ML-r2SCAN meta-GGA predicts that the SrTa2V2O11(1 1 -1) surface (C2/m, #12) (from the bulk band edges) has an ionization potential (IP) of 8.47 eV.
ML-r²SCAN+U predicts that the Sr2Si6O13(0 1 0) surface (P-1, #2) (from the bulk band edges) has an ionization potential (IP) of 5.61 eV.
ML-HSE06 hybrid DFT gives the (010) surface of Mn4Hf3TiO12 (Cm) (from the bulk band edges) an ionization potential (IP) of 5.87 eV.
ML-r²SCAN+rVV10 gives the Rb3BSe3(1 1 0) surface (P2_13, #198) (from the bulk band edges) an ionization potential (IP) of 4.19 eV.